AlEuO₈PrScSr₂ (P1̄, triclinic) by ML-r²SCAN => shear modulus 77 GPa
Au3Ba on amorphous HfO2 by ML-r²SCAN (remark: a learned potential made the glass) => unrelaxed work of separation 1.6 J/m^2
Zn(0001)/single-layer MoSe₂ by ML-r2SCAN+rVV10 with HSE06 band edges (remark: this method failed a lab check) => n-type SBH 0.6 eV
Sc6RhAg5 (Cmmm) by ML-r²SCAN => ΔE_f -0.4 eV atom⁻¹
Al₃Sc(111)/ScPO₄(100) (zircon type) by ML-r2SCAN+rVV10 with HSE06 band edges => n-type SBH 1.7 eV
GeIrPtRh (F4̄3m, cubic) by ML-r²SCAN => bulk modulus B 262 GPa
β-In₀.₅Al₁.₅O₃/β-Ga₀.₅Al₁.₅O₃ heterojunction grown on β-AlGaO₃(001) by an ML model of a dielectric-dependent hybrid + spin-orbit coupling (remark: this method failed a lab check) => valence band offset E_v(first layer) − E_v(second layer) 0.2 eV
amorphous SiO₂/HfO₂ stack with an oxide layer whose cations are 75% vanadium and 25% titanium by ML-r²SCAN (remark: a learned potential made the glass; this method failed a lab check; the HfO2 is largely crystalline) => ΔVt -0.22 V